Machine-learning estimates, not calculations

surrogate HSE06 gives oxygen in an interstitial position paired with beryllium in an interstitial position in 4H-SiC (remark: shallow levels aren't counted) a trap level Et − Ev (0/−2) of 3.11 eV. ML-predicted HSE06 predicts that a calcium-on-zirconium substitution paired with a beryllium-on-zirconium substitution in ordered Hf₀.₅Zr₀.₅O₂ (space group Pc) (ordered alloy structure) has a binding energy of the complex ((Be_Zr–Ca_Zr)′′′′ formed from Be_Zr′′ + Ca_Zr′′, energy released on pairing) of -0.26 eV. estimated r2SCAN predicts that arsenic diffusing interstitially in rutile GeO₂ (q = +5) has a migration barrier of 1.29 eV. ML-HSE06 gives Ta on Si's site next to a vacancy of N in beta-Si3N4 (space group P63/m) (remark: shallow levels aren't counted) a trap level Et − Ev (+2/+1) of 1.42 eV. surrogate r2SCAN gives titanium diffusing interstitially in bixbyite In₂O₃ (q = +2) a migration barrier of 1.53 eV. ML-predicted HSE06 predicts that Sn on C's site next to Ti on C's site in C (space group Fd-3m) (remark: shallow levels aren't counted) has a trap level Et − Ev (0/−1) of 4.06 eV. ML-predicted HSE06 predicts that Cl on N's site next to Cl on N's site in h-BN (space group P63/mmc) has a binding energy of the complex ((Cl_N–Cl_N)•• formed from Cl_N• + Cl_N•, energy released on pairing) of 0.28 eV. ML-predicted HSE06 predicts that hydrogen in an interstitial position paired with chromium in an interstitial position in α-quartz SiO₂ (space group P3₂21) (remark: shallow levels aren't counted) has a trap depth Ec − Et (+1/0) of 3.14 eV. ML-estimated HSE06 predicts that chlorine in an interstitial position paired with an arsenic-on-gallium substitution in wurtzite GaN has a binding energy of the complex (neutral defects, energy released on pairing) of 1.3 eV. ML-predicted HSE06 predicts that a titanium-on-zirconium substitution paired with a tin-on-zirconium substitution in monoclinic ZrO₂ (space group P2₁/c) has a binding energy of the complex ((Sn_Zr–Ti_Zr)• formed from Sn_Zr× + Ti_Zr•, energy released on pairing) of 0.17 eV. ML-estimated HSE06 gives iron in an interstitial position paired with substitutional tellurium in Si-I a binding energy of the complex (EF at the VBM, energy released on pairing) of -0.6 eV. surrogate r2SCAN gives strontium diffusing interstitially in diamond-cubic Ge (q = +2) a migration barrier of 1.44 eV.